# Neural-network predictions for materials that may not exist

Crystal & Space group & System & Functional & Remark & Result \\
\hline
orthorhombic CaMnO3(010)/cubic GaAs(100) heterointerface & - & - & ML-r2SCAN+rVV10 with HSE06 band edges & - & valence band offset of CaMnO3 with respect to GaAs -1.7 eV \\
monoclinic BaYZrN3 & P2_1/m & - & ML-r2SCAN & without LO-TO splitting & highest-frequency Γ mode without LO–TO splitting 642 cm-1 \\
orthorhombic Li2AgAlP2 & Ibam & - & ML-r2SCAN & - & effective mass of electrons 0.4 m_0 \\
Cu3Au(111) on Ga2O3(0001) (corundum structure) & - & - & ML-r2SCAN+rVV10 with HSE06 band edges & - & electron Schottky barrier 2.0 eV \\
a-Ga–Si (89 at.% Ga and 11 at.% Si) & - & - & ML-HSE06 & a learned potential made the glass & estimated bandgap without tail states 2.0 eV \\
triclinic Al3VZn2CoSe3O7 & P-1 & Bi(Zn) defect & ML-DD-RSH-CAM & further charges may be stable & E(+1/0) - E_VBM 1.5 eV \\
monoclinic Ba2La13In3Ni3 & C2/m & - & ML-r2SCAN & - & rigidity modulus 13 GPa \\
Zr on CdSe(000-1) & - & - & ML-r2SCAN & - & interface energy E_int -1.1 J/m2 \\
Cu2In7Pd6 & R3 & - & ML-r2SCAN & - & estimated bandgap 0.0 eV \\
Cu on AlGaN2(0001) & - & - & ML-r2SCAN with HSE06 band edges & this method failed a lab check & electron Schottky barrier 2.0 eV \\
Ir(001)/KBr(001) & - & - & ML-r2SCAN+rVV10 with HSE06 band edges & - & electron Schottky barrier 2.6 eV \\
melt-quenched amorphous SiTaON (28 at.% Si, 8.9 at.% Ta, 32.8 at.% O and 30.3 at.% N) & - & - & ML-r2SCAN with HSE06's shift & a learned potential made the glass; this method failed a lab check & estimated Tauc optical gap 3.7 eV \\
TlInO3 & R-3 & - & ML-r2SCAN+U & - & bulk elastic modulus 152 GPa \\
K2Cu2MgTe4 & C2/m & - & ML-HSE06 & - & estimated bandgap 0.0 eV \\
zircon (ZrSiO4) & - & (100) facet & ML-RPBE & - & RPBE E_ad(OH) 2.0 eV \\
rhombohedral Tl2ScSbTe4 & R-3m & - & ML-r2SCAN & - & clamped-ion permittivity ε_∞ computed with the r2SCAN functional 18 \\
1L-WSSe (Se side down) contacted by IrO2(110) & - & - & ML-r2SCAN+rVV10 with HSE06 band edges & this method failed a lab check & electron Schottky barrier 1.9 eV \\
monoclinic La2Cu2Se3S & P2_1 & - & ML-r2SCAN+U & without LO-TO splitting & highest-frequency Γ mode without LO–TO splitting 284 cm-1 \\
tetragonal K5Rb7Te3H6 & P4_2nm & - & ML-r2SCAN+rVV10 & - & ΔH_f -0.7 eV/atom \\
tetragonal SnO2(101)/tetragonal ZrSiSe(001) interface & - & - & ML-r2SCAN+rVV10 & this method failed a lab check & work of separation per unit area 0.5 J/m2 \\
Co(0001) on KBr(110) (rock salt structure) & - & - & ML-r2SCAN+rVV10 with HSE06 band edges & - & electron Schottky barrier 2.1 eV \\
BaCaCd8Te5Se5 & R3m & at 300 K & ML-r2SCAN+rVV10 & - & κ_lat without phonon-isotope scattering 1.5 W/(m·K) \\
hexagonal Fe3Sn & P6_3/mmc & - & ML-r2SCAN, quasi-harmonic to first order & - & r2SCAN-calculated average linear thermal expansivity at T = 300 K 15 ppm/K \\
tetragonal NbVCo & P4/mbm & - & ML-r2SCAN & - & estimated bandgap 0.0 eV \\